Surrogate-model predictions for known or invented materials (not simulated directly)

[ML-r2SCAN+rVV10 with HSE06 band edges] KPrS₂(0001) (R3̄m) covered by NiSi(001) (Pnma) (remark: this method failed a lab check; 4f levels left out): barrier height Φ_Bn = 2.73 eV
[ML-r2SCAN+rVV10 with HSE06 band edges] P63/mmc Hf(0001) on P42/mbc SeO2(100) (remark: this method failed a lab check): barrier height Φ_Bn = 1.98 eV
[ML-r2SCAN+rVV10 with HSE06 band edges] MgO(100) (Fm3̄m) covered by MgAg(111) (Pm3̄m) (remark: this method failed a lab check): barrier height Φ_Bn = 2.82 eV
[ML-r2SCAN+rVV10 with HSE06 band edges] CaIn₂P₂(0001) (P6₃/mmc) covered by Ti(0001) (P6₃/mmc) (remark: this method failed a lab check): barrier height Φ_Bn = 1.09 eV
[ML-r2SCAN+rVV10 with HSE06 band edges] CeO₂(111) (Fm3̄m) covered by NiTe₂(0001) (P3̄m1) (remark: this method failed a lab check): barrier height Φ_Bn = 1.11 eV
[ML-r2SCAN+rVV10 with HSE06 band edges] Pm-3m MgAg(110) on Fd-3m MgAl2O4(111) (remark: this method failed a lab check): barrier height Φ_Bn = 2.55 eV
[ML-r2SCAN+rVV10 with HSE06 band edges] I41md NbP(103) on Cmcm Gd3NbO7(010) (remark: this method failed a lab check; 4f levels left out): barrier height Φ_Bn = 1.49 eV
[ML-r2SCAN+rVV10 with HSE06 band edges] PbTiO₃(100) (P4mm) covered by MoO₂(001) (P4₂/mnm) (remark: this method failed a lab check): barrier height Φ_Bn = 0.73 eV
[ML-r2SCAN+rVV10 with HSE06 band edges] BaMoO₄(101) (I4₁/a) covered by Ta(100) (Im3̄m), lattice match 2 (remark: this method failed a lab check): barrier height Φ_Bn = 0.45 eV
[ML-r2SCAN+rVV10 with HSE06 band edges] La₂O₂Se(0001) (P3̄m1) covered by NbO(110) (Pm3̄m) (remark: this method failed a lab check): barrier height Φ_Bn = 0.62 eV
[ML-r2SCAN+rVV10 with HSE06 band edges] BaS(100) (Fm3̄m) covered by Cr₂AlC(0001) (P6₃/mmc) (remark: this method failed a lab check): barrier height Φ_Bn = 0.16 eV
[ML-r2SCAN+rVV10 with HSE06 band edges] Sr₂TiO₄(001) (I4/mmm) covered by TaN(101̄1) (P6̄m2) (remark: this method failed a lab check): barrier height Φ_Bn = -0.20 eV
[ML-r2SCAN+rVV10 with HSE06 band edges] Gd₂O₃(110) (Ia3̄) covered by NiSb(101̄0) (P6₃/mmc) (remark: this method failed a lab check; 4f levels left out): barrier height Φ_Bn = 2.27 eV
[ML-r2SCAN+rVV10 with HSE06 band edges] HgWO₄(010) (P2/c) covered by Nb(110) (Im3̄m) (remark: this method failed a lab check): barrier height Φ_Bn = 0.39 eV
[ML-r2SCAN+rVV10 with HSE06 band edges] Nb₂O₅(100) (C2/c) covered by YRh₂(110) (Fd3̄m) (remark: this method failed a lab check): barrier height Φ_Bn = 0.33 eV
[ML-r2SCAN+rVV10 with HSE06 band edges] P63/mmc Os(0001) on Pmn21 Cu2MgSiS4(010) (remark: this method failed a lab check): barrier height Φ_Bn = 1.70 eV
[ML-r2SCAN+rVV10 with HSE06 band edges] P4/mmm TiAlN2(001) [rock salt (100)] on P63/mmc BN(0001) (remark: this method failed a lab check): barrier height Φ_Bn = 0.76 eV
[ML-r2SCAN+rVV10 with HSE06 band edges] Pnma IrGe(001) on Cm InGa3N4(010) [wurtzite (11-20)] (remark: this method failed a lab check): barrier height Φ_Bn = 0.47 eV
[ML-r2SCAN+rVV10 with HSE06 band edges] GeF₂(011) (P2₁2₁2₁) covered by W₂B(001) (I4/mcm) (remark: this method failed a lab check): barrier height Φ_Bn = 2.66 eV
[ML-r2SCAN+rVV10 with HSE06 band edges] NaI(100) (Fm3̄m) covered by NiGe(001) (Pnma) (remark: this method failed a lab check): barrier height Φ_Bn = 2.10 eV
[ML-r2SCAN+rVV10 with HSE06 band edges] P4/mmm BaNb4O6(001) on P63/mmc BN(0001) (remark: this method failed a lab check): barrier height Φ_Bn = 1.59 eV
[ML-r2SCAN+rVV10 with HSE06 band edges] Si₃N₄(101̄0) (P31c) covered by TmIn₃(110) (Pm3̄m) (remark: this method failed a lab check; 4f levels left out): barrier height Φ_Bn = 3.59 eV
[ML-r2SCAN+rVV10 with HSE06 band edges] I4/mmm TiH2(101) on Fm-3m ScN(100) (remark: this method failed a lab check): barrier height Φ_Bn = -0.10 eV
[ML-r2SCAN+rVV10 with HSE06 band edges] SnO₂(101) (P4₂/mnm) covered by Co₂Si(001) (Pnma) (remark: this method failed a lab check): barrier height Φ_Bn = -0.09 eV
[ML-r2SCAN+rVV10 with HSE06 band edges] Pb₃O₄(110) (Pbam) covered by Ag(110) (Fm3̄m) (remark: this method failed a lab check): barrier height Φ_Bn = 0.10 eV
[ML-r2SCAN+rVV10 with HSE06 band edges] P63/mmc AuSn(10-10) on Cmce KO(111) (remark: this method failed a lab check): barrier height Φ_Bn = 3.21 eV
[ML-r2SCAN+rVV10 with HSE06 band edges] Fm-3m Ir(111) on Pnma Bi2S3(100) (remark: this method failed a lab check): barrier height Φ_Bn = 0.14 eV
[ML-r2SCAN+rVV10 with HSE06 band edges] HgI₂(001) (P4₂/nmc) covered by Ag(100) (Fm3̄m) (remark: this method failed a lab check): barrier height Φ_Bn = -0.01 eV
[ML-r2SCAN+rVV10 with HSE06 band edges] BeO(101̄0) (P6₃mc) covered by PtCoO₂(0001) (R3̄m) (remark: this method failed a lab check): barrier height Φ_Bn = 5.29 eV
[ML-r2SCAN+rVV10 with HSE06 band edges] MoS₂(0001) (R3m) covered by Nb₂AlC(101̄0) (P6₃/mmc) (remark: this method failed a lab check): barrier height Φ_Bn = 0.51 eV
[ML-r2SCAN+rVV10 with HSE06 band edges] Cu₃PSe₄(010) (Pmn2₁) covered by CoSi₂(111) (Fm3̄m) (remark: this method failed a lab check): barrier height Φ_Bn = 0.51 eV
[ML-r2SCAN+rVV10 with HSE06 band edges] P21/m MoTe2(001) on C2/c Nb2O5(001) (remark: this method failed a lab check): barrier height Φ_Bn = 0.39 eV